Estimates, from a fitted model

For each compound: ML-estimated energy gap [eV]; ML-estimated Knoop hardness [GPa]
Ca1.96Sr0.04Os2O7: 0.18, 10
Ir1.8Rh0.2SbS3: 1.03, 6.5
Cd0.5Zn0.5Ga2S4: 3.43, 3.6
Sn0.9471Ge0.0499Se: 0.85, 0.74
Ce0.9Fe4P12Pr0.1: 0.12, 12
Ag2SrSe2: 1.62, 0.9
In2Sn0.05Ge0.95Se: 0.56, 2.4
CdMgSiSe4: 2.80, 2.5
Hg9La3Rb3BP11: 0.94, 2.4
CrTb2Se4Cl: 0.99, 2.7
Tl2PdCl3.8Br0.2: 1.62, 0.61
Rb2Ge3Te6: 1.05, 1.0
Pt3Rb2Cl8O17: 2.42, 2.1
K3La0.95Pr0.05Te2O9: 3.79, 3.6
Sb1.8Cu0.2S3: 1.28, 1.2
In0.1Ga0.9As: 1.26, 6.1
monoclinic NiTeSe4 (P2_1/c, #14): 0.73, 2.0
Ga2Zn3CdAg2Se8: 1.76, 2.0
orthorhombic H2Sn0.85Co0.15WO6 (Pnn2, #34): 2.95, 4.0
InN0.9Sb0.1: 0.59, 6.8
Bi3In2Se7Cl: 1.16, 1.0
Ce2BaTe4: 1.36, 1.8
Ba2PHO5: 6.37, 4.0
Mn0.05Zn4.95Ga2Te8: 1.69, 1.9
RbHgAsS3: 2.32, 0.73
TlCl0.85Br0.15: 3.10, 0.16
S3GaC: 3.05, 2.2
La3PRu3S5Br11: 1.88, 1.6
Ti0.06NiP0.1Ta1.94O5.85: 3.54, 9
Sc3Sr2SbO9: 4.50, 8
ZnCu1.8Na0.2SiTe4: 1.31, 2.6
cubic Ga3As2P (F-43m, #216): 1.82, 7.4